Rough figures, taken from calculations and perturbed at random

We ran approximate HSE on the vacancy-carbon pair (V(O)–C(O)) in bixbyite In2O3 [Ia-3, #206] (remark: C_O–v_O(+6) may not be converged; the host may rearrange around C_O–v_O(+4)) and found that its transition level above valence band (+6/+4) is 1.58 eV.
We ran approximate HSE on an oxygen vacancy (V(O)) in α-Al2O3 [R-3c, #167] and found that its transition level above valence band (0/-2) is 7.84 eV.
We ran approximate HSE on the titanium-silicon pair (Ti(Hf)–Si(Hf)) in zircon-type HfSiO4 (remark: Si_Hf–Ti_Hf(-4) may not be converged) and found that its transition level above valence band (-3/-4) is 6.46 eV.
When the hydrogen-yttrium pair (H(i)–Y(Zr)) in monoclinic ZrO2 [P2_1/c, #14] is calculated with approximate HSE, the transition level above valence band (+1/0) is -0.09 eV.
When the vacancy-silicon pair (V(O)–Si(Hf)) in polar orthorhombic HfO2 [Pca2_1, #29] is calculated with approximate HSE, the transition level above valence band (+2/+1) is 4.05 eV.
We ran approximate HSE on the carbon-phosphorus pair (C(i)–P(C)) in 4H-SiC [P6_3mc, #186] (remark: P_C–C_i(+3) has rearranged away from the named sites) and found that its transition level above valence band (+3/+2) is 0.85 eV.
We ran approximate HSE on the vacancy-arsenic pair (V(Si)–As(Si)) in quartz (SiO2) [P3_221, #154] (remark: As_Si–v_Si(-1) has rearranged away from the named sites; the host may rearrange around As_Si–v_Si(-1); As_Si–v_Si(-3) may not be converged) and found that its transition level above valence band (-1/-3) is 5.27 eV.
We ran approximate HSE on the vacancy-aluminum pair (V(O)–Al(Zr)) in ordered Hf0.5Zr0.5O2 [Pc, #7] (ordered alloy structure) and found that its transition level above valence band (+1/0) is 4.41 eV.
We ran approximate HSE on the zinc-zinc pair (Zn(Ga)–Zn(Ga)) in InGaZnO4 [P2/m, #10] (ordered alloy structure) and found that its transition level above valence band (+1/0) is -0.19 eV.
We ran approximate HSE on the nitrogen-carbon pair (N(i)–C(i)) in Si and found that its transition level above valence band (0/-1) is 0.4 eV.
When F on O's site next to Mg on Ti's site in tetragonal SrTiO3 [I4/mcm] is calculated with approximate HSE (remark: sensitive to the host's soft mode; the perfect host can distort, which the reference lacks; the host may rearrange around F_O–Mg_Ti(+1)), the transition level above valence band (+1/-1) is 0.82 eV.
When the vacancy-antimony pair (V(O)–Sb(Sn)) in rutile SnO2 [P4_2/mnm, #136] is calculated with approximate HSE, the transition level above valence band (+3/+1) is 2.17 eV.